Machine-learning estimates (not first-principles results):

1. post-titanite CaGe₂O₅, Cl-for-O substitution, in the growth regime where the defect forms most readily: ML-r²SCAN with HSE06 band edges (remark: further charges may be stable) defect formation energy with E_F halfway between the VBM and CBM 1.8 eV
2. Sc₂WO₆ (P4₂/mnm), F interstitial defect: an ML model of the study of a defect (r²SCAN, against HSE06's band edges) (remark: further charges may be stable) E_f(defect) at E_F = (E_V + E_C)/2 for the most favorable chemical potentials 2.1 eV
3. RbZn₂(HPO₄)(PO₄) (P1̄), Br-for-O substitution, in the growth regime where the defect forms most readily: ML-r²SCAN with HSE06 band edges (remark: further charges may be stable) defect formation energy with E_F halfway between the VBM and CBM 2.2 eV
4. Ga4Al2Te3S3 (Cmc21), S vacancy, in the growth that favours it most: ML-r²SCAN+rVV10 with HSE06 band edges (remark: further charges may be stable) defect formation energy with E_F halfway between the VBM and CBM 1.6 eV
5. zinc carbonate (R3̄c), Cl-for-O substitution, in the growth regime where the defect forms most readily: ML-r²SCAN with HSE06 band edges (remark: further charges may be stable) defect formation energy with E_F halfway between the VBM and CBM 3.3 eV
6. HgGa4Sb4Te (R3m), In on Hg's site, in the growth that favours it most: ML-r²SCAN+rVV10 with HSE06 band edges (remark: further charges may be stable) defect formation energy with E_F halfway between the VBM and CBM 0.3 eV
7. Ca₂ZnS₃ (Pnma), Ca vacancy defect, in the growth regime where the defect forms most readily: ML-r²SCAN with HSE06 band edges (remark: further charges may be stable) defect formation energy with E_F halfway between the VBM and CBM 0.2 eV
8. Sc₆WO₁₂ (R3̄), N-for-O substitution, in the growth regime where the defect forms most readily: ML-r²SCAN with HSE06 band edges (remark: further charges may be stable) defect formation energy with E_F halfway between the VBM and CBM 1.9 eV
9. Na₃Tm₂InSe₆ (C2/m), Mg-for-In substitution, in the growth regime where the defect forms most readily: ML-r²SCAN+rVV10 with HSE06 band edges (remark: further charges may be stable) defect formation energy with E_F halfway between the VBM and CBM -0.2 eV
10. xenotime thulium phosphate, O vacancy defect, in the growth regime where the defect forms most readily: ML-r²SCAN with HSE06 band edges (remark: further charges may be stable) defect formation energy with E_F halfway between the VBM and CBM 1.4 eV
11. AgCdAlSe₃ (Cm), F-for-Se substitution, in the growth regime where the defect forms most readily: ML-r²SCAN+rVV10 with HSE06 band edges (remark: further charges may be stable) defect formation energy with E_F halfway between the VBM and CBM 1.6 eV
12. Ba₃Lu₂P₄ (C2/c), La-for-Ba substitution, in the growth regime where the defect forms most readily: ML-r²SCAN+rVV10 with HSE06 band edges (remark: further charges may be stable) defect formation energy with E_F halfway between the VBM and CBM 0.0 eV